# Values estimated by a neural network for materials that may not exist (not simulated directly)

Within ML-HSE06 + spin-orbit coupling, Zn0.25Mg0.75Se0.75Te0.25/AlAs0.125P0.25Sb0.625, (001) orientation, at the in-plane lattice constant of GaSb (remark: this method failed a lab check) is found to have a ΔE_v (Zn0.25Mg0.75Se0.75Te0.25 relative to AlAs0.125P0.25Sb0.625) of -1.3 eV. Within ML-r2SCAN, Hf3Pd on amorphous Al2O3 (remark: a learned potential made the glass) is found to have a W_sep (unrelaxed) of 3.5 J/m^2. triclinic NaBi(SO4)2 (space group No. 2) was studied in ML-HSE06, where its predicted E_gap equals 5.8 eV. monoclinic SrLaIn4Si3Ni2 (space group No. 10) was studied in ML-r2SCAN, where its plasma energy ħω_p equals 3.6 eV. Within ML-r2SCAN, amorphous 53.2MgO-22.2La2O3-20.3SiO2-4.4Sc2O3 (mol%) (remark: a learned potential made the glass) is found to have a predicted band gap E_g including band-tail states of 4.0 eV. BaSr2SnS4 (space group Imma) was studied in ML-r2SCAN+rVV10, where its effective hole mass equals 1.1 m_0. Al0.25Ga0.75N/ZnO on AlN(0001) was studied in ML-HSE06 + spin-orbit coupling (remark: this method failed a lab check), where its ΔE_c (ZnO relative to Al0.25Ga0.75N) equals -0.7 eV. Within ML-r2SCAN+rVV10 with HSE06 band edges, the Nb(110) (Im-3m)/CdSe(110) (F-43m) contact (remark: this method failed a lab check) is found to have a Schottky barrier Φ_n of -0.4 eV.